These calculated values have been blurred a little, so none is exact

At the approximate HSE06 level, the 1NN complex of the V_Si defect with Sn substituting for Si in silicon shows a binding energy for all-neutral constituents of 1.35 eV.
According to approximate HSE06, a complex of C replacing a B atom and C substituting for N in cubic BN has a binding energy for all-neutral constituents of 5.77 eV.
According to approximate HSE06, a nearest-neighbor pair of an extra, interstitial Li atom and a Be_Ga substitution in ZB GaAs has a binding energy of the complex formed via Be_Ga(-1) + Li_i(+1) → Be_Ga–Li_i(0) of 0.62 eV.
According to approximate HSE06, the B_Ge-Sb_Ge complex in diamond-cubic Ge has a binding energy evaluated at the valence band's top of 0.18 eV.
According to approximate HSE06, substitutional Cl on the O sublattice next to a N atom occupying an O site in β-Ga2O3 has a reaction energy gain for Cl_O(+1) + N_O(0) → Cl_O–N_O(+1) of -0.05 eV.
At the approximate HSE06 level, Si at a Ga site beside F at a N site in wurtzite GaN shows a defect-pair binding energy for F_N(0) + Si_Ga(+1) → F_N–Si_Ga(+1) of -0.16 eV.
At the approximate HSE06 level, the Mg_Si substitutional defect adjacent to the Al_Si substitutional defect in β-Si3N4 shows a binding energy when E_F lies at the conduction band's bottom of -1.12 eV.
According to approximate HSE06, the first-neighbour pair formed by N at an interstitial site and the S-on-O substitution in baddeleyite-type HfO2 (remark: S_O–N_i(+8) may not be converged; S_O–N_i can rearrange into a lower defect; S_O(+8) may not be converged; N_i can rearrange into a lower defect; a level of S_O–N_i may be missing) has a binding energy when E_F lies at the host's own trapped hole's level of -3.02 eV.